Compound  Space group  Theory  Remark  top zone-centre optical mode [1/cm]
Pb8Se7S  P-1  ML-r²SCAN+rVV10  without LO-TO splitting  178